Estimated by a model fitted to DFT

Compound & Space group & Case & Theory & Result \\
\hline
monoclinic ZrO2 & - & Re_Zr-H_i pair & ML-estimated HSE06 & binding energy of the pair in charge state +1 0.19 eV \\
CuAu-I ordered InGaAs2 & - & Si replacing an In atom next to Y at a Ga site, an ordered alloy & ML-estimated HSE06 & binding energy (positive if they attract) (Fermi level at mid-gap) 0.17 eV \\
β-Ga2O3 & C2/m & Ca_Ga-Mo_Ga complex & ML-predicted HSE06 & complex binding energy with E_F at the conduction band's bottom 0.06 eV \\
wurtzite GaN & P63mc & Cd_Ga-Mo_Ga complex & surrogate HSE06 & pair binding energy (Cd_Ga(-1) + Mo_Ga(0) → Cd_Ga–Mo_Ga(-1)) 0.16 eV \\
Si-I & - & complex of Ti at a site normally held by Si and the Pt-on-Si substitution at nearest-neighbour separation & ML-predicted HSE06 & binding energy (positive if they attract) (Pt_Si(-1) + Ti_Si(0) → Pt_Si–Ti_Si(-1)) 0.52 eV \\
α-Al2O3 & - & Ag on Al's site next to interstitial Cu & ML-estimated HSE06 & binding energy in the neutral charge state 9.26 eV \\
monoclinic HfO2 & P21/c & interstitial H next to interstitial Mn & ML-HSE06 & neutral binding energy 2.13 eV \\
InGaZnO4 & P2/m & Ag_Zn substitution next to lanthanum substituting for zinc, an ordered alloy & estimated HSE06 & binding energy (positive if they attract) (Ag_Zn(0) + La_Zn(+1) → Ag_Zn–La_Zn(+1)) 0.15 eV \\